Estimates, from a fitted model

Inset: Cs₉Cd₃Bi₂Br₂₁; ML-estimated temperature of fusion = 712 K.
The ML-estimated melting point T_m associated with ScBr₃ (scandium tribromide) is 1100 kelvin.